ML-r²SCAN+rVV10 with HSE06 band edges predicts that the NiSi2(110)/Sr3BiN(110) contact (remark: this method failed a lab check) has a hole Schottky barrier of -0.15 eV.
ML-r²SCAN+U gives Sr4ZnCoSi4O14 (P-4) a minimum lattice contribution to the thermal conductivity of 1.20 W/(m K).
ML-r2SCAN meta-GGA predicts that Ba2SrCa3Mg3W3O18 (No. 216) (temp. 300 K) has a heat-capacity-weighted anharmonic phonon linewidth as a percentage of frequency of 4.09.
ML-HSE06 hybrid DFT predicts that Cs2SrCaHfTa2O10 (P1) has a birefringence magnitude of 0.094.
ML-r2SCAN meta-GGA predicts that CaY2Ni9 (No. 166) has a Young's modulus of 151 GPa.
ML-r²SCAN+rVV10 gives chromium monotelluride (No. 194) a magnitude of the spin polarization at the Fermi level of 96.4 %.
ML-r²SCAN+rVV10 predicts that Y4V4O11 (No. 1) has a mass per unit volume of 5.37 g/cm^3.
ML-r²SCAN+rVV10 gives NaBa2InS4 (I-42m) an average acoustic velocity of 2.46 km/s.
ML-r2SCAN meta-GGA predicts that Ni5CdS (No. 123) (remark: probably metallic, and in good metals electrons carry most of the heat) has a minimum lattice contribution to the thermal conductivity of 1.19 W/(m K).
ML-HSE06 hybrid DFT gives Rb2ZnGeS4 (Pca21) an estimated E_g (direct) of 3.71 eV.
ML-r2SCAN meta-GGA predicts that Hf2Zn2Cr (No. 71) has a ρλ product along the best axis of 13.2 ×10⁻¹⁶ Ω m².
ML-r²SCAN+U predicts that Ba2Fe(BO3)2 (P-1) has a phonon contribution to the Helmholtz free energy (T = 600 K) of -39 meV atom⁻¹.